These notes report only estimates from a machine-learned model of what the named methods would give, not calculations or measurements. Some random noise has been added.

The predicted interfacial segregation energy for the Gd3Si5/SiGe(110) heterointerface hosting Bi occupying one Si site (remark: an idealized interface), using ML-estimated r2SCAN, is -2.0 eV.
Next is Hf at an interstitial site at the FeGe/Ge(001) interface (remark: an idealized interface), where ML-estimated r2SCAN puts the segregation energy at about -3.5 eV.
Applied to Nb(110) in contact with Ti-ended Mn5Si3-type Ti5Si3(0001) across an interface containing Mn at 0.28 monolayer coverage (remark: not checked against measurements), ML-estimated r2SCAN gives the relaxed work of separation (cost per unit area of detaching the film, with the impurity on the more favourable face) as 3.28 J/m².
[ML-estimated r2SCAN] The relaxed work of separation for the K(110)/anti-CdI2-type Ta2C(01-11) junction incorporating O impurities at 1.1e15 cm⁻² (remark: not checked against measurements) is 1.5 J/m2.
In this work, the relaxed work of separation for NiAl(110)/γ-LiAlO2-type LiAlO2(100) with Cl at a dose of 7.0e14 cm^-2 between film and substrate (remark: this method failed a lab check: a work of adhesion's change between two substrates) at the ML-estimated r2SCAN+rVV10 level is 0.46 J/m2.
The ML-estimated HSE06 functional places the binding energy for a pair of adjacent defects in SiGe, ordered as zinc blende (the real alloy is random) comprising substitutional Au on the Si site and a single Zr atom replacing Si (remark: all defects neutral) at 0.8 eV.
ML-estimated HSE06 | a defect pair in SiGe, ordered as zinc blende (the real alloy is random) with a single Co atom replacing Si next to the N interstitial | defect-pair binding energy (all species neutral, positive for attraction) | 2.04 eV
Entry for Au(111) in contact with Mo-ended Mo2B(001) (CuAl2 structure) across an interface containing 5.7 Cl atoms per square nanometre (remark: not checked against measurements): ML-estimated r2SCAN work of separation (relaxed, with the impurity staying on whichever surface gives the lower energy) = 0.1 J/m².
For reference, the ML-estimated r2SCAN relaxed separation energy per unit area for Cr(110) on Ta2C(0001) (anti-CdI2 structure) with 4.4e14 C atoms per square centimetre where the two meet (remark: not checked against measurements) is 5.86 J/m².
The short answer is that the ML-estimated HSE06 pair dissociation energy (energy needed to split the neutral pair into isolated neutral defects) for a complex of one vanadium atom in place of a host Al atom and an empty O lattice site at nearest-neighbour separation in θ-Al2O3 is about 1.4 eV.
The value we adopt for the ML-estimated r2SCAN+rVV10 relaxed film-substrate work of separation of a film of Al(111) on HfSi2(101) (C49 structure) with C at 11.4 atoms per nm² at the interface (remark: this method has passed no lab check, and failed one on pairs that react) is 1.8 J/m2.
Applied to interstitial H immediately neighbouring Bi on the O sublattice in CeO2, ML-estimated HSE06 gives the neutral-pair binding energy as 1.4 eV.
At the ML-estimated r2SCAN level, the relaxed separation work for Re(0001)/MgO(110) (rock salt structure) with C impurities at 3.4e14 cm⁻² between film and substrate (remark: not checked against measurements) is 1.4 J/m².
For substitutional As on the Si site at the interface of Si(001) with an overlayer of CuAl (remark: an idealized interface), the segregation energy (dopant energy at the best interface site minus that inside the semiconductor) at the ML-estimated r2SCAN level of theory is about -1.0 eV.
Within the ML-estimated r2SCAN approximation, the solute segregation energy (energy with the dopant at its preferred interface site less that with it in the semiconductor) for the amorphous Ga2O3/Ge(001) heterointerface hosting P on the Ge sublattice (remark: an idealized interface; a learned potential made the glass) takes the value -1.0 eV.
As for the 1NN complex of substitutional P on the O site with a single H atom replacing O in HfO2 (P21/c), the complex binding energy (sum of the two neutral formation energies minus that of the neutral pair) with ML-estimated HSE06 comes out at 0.43 eV.
Checked the ML-estimated HSE06 stepwise interstitial binding energy for an interstitial Pt atom bound to a single B2V defect in silicon (remark: all defects neutral) and got 4.6 eV.
The neutral binding energy (referenced to the two isolated neutral defects, positive if pairing is favoured) obtained with ML-estimated HSE06 for the Nb interstitial and the Ti_Si substitutional defect in adjacent positions in the Si (Fd-3m) lattice is 1.4 eV.
